A fitted model's guesses (not first-principles results).

Formula	Symmetry	Theory	Effective mass of electrons [mₑ]
orthorhombic GeBrCl	Pnma	ML-r²SCAN+rVV10	0.58
triclinic MnSnF6·6H2O	P-1	ML-r²SCAN+U+rVV10	0.59
orthorhombic K6LaSm3Y2O12	P212121	ML-r²SCAN+rVV10	0.87
monoclinic Sr2MgTeO6	P21/c	ML-HSE06 with spin-orbit coupling where it matters, over all directions	0.46